formula, theory, remark, formation energy per atom [eV atom⁻¹]
amorphous Fe61B24K15 oxynitride with 45% N, ML-r²SCAN+rVV10, a learned potential made the glass, -1.30
"melt-quenched amorphous Ti–Zr–Ni–Hf (59 at.% Ti, 15 at.% Zr, 14 at.% Ni and 12 at.% Hf)", ML-DFT (r2SCAN), a learned potential made the glass, -0.01
"melt-quenched amorphous Co–Ta–P (70 at.% Co, 7 at.% Ta and 23 at.% P)", ML-DFT (r2SCAN), a learned potential made the glass, -0.19
"glassy La–In–Se (78 at.% La, 7 at.% In and 15 at.% Se)", ML-r²SCAN+rVV10, a learned potential made the glass, -0.59
glassy TaLaHfOx (Ta:La:Hf = 75:21:4), ML-r²SCAN+rVV10, a learned potential made the glass, -3.23
"melt-quenched amorphous Ti–Cu–Mo–B (76 at.% Ti, 7 at.% Cu, 6 at.% Mo and 11 at.% B)", ML-DFT (r2SCAN), a learned potential made the glass, -0.03
"melt-quenched amorphous W–Zn–Zr–Si (55 at.% W, 19 at.% Zn, 11 at.% Zr and 15 at.% Si)", ML-DFT (r2SCAN), a learned potential made the glass, 0.15
"glassy Sb–N–O–H (50 at.% Sb, 8 at.% N, 34 at.% O and 8 at.% H, ρ = 2.433 g/cm³)", ML-r²SCAN+rVV10, a learned potential made the glass, -0.49